Rough figures, taken from calculations and perturbed at random

We ran approximate HSE06 on the N–N complex (N_O–N_O) in θ-Al2O3 (C2/m) and found that its transition level above valence band (+2/0) is 1.86 eV.